# A fitted model's guesses for real and hypothetical materials (not simulated directly)

Task: estimate the ML-r2SCAN result for intermetallic Ba2IrPdZn6 in Cmmm, no. 65.
Answer: formation enthalpy -0.35 eV/atom

Q: What does ML-r2SCAN+rVV10 give for amorphous 50CaO·39HfO2·11SrO (remark: a learned potential made the glass)?
A: The formation energy E_f is -3.43 eV/atom.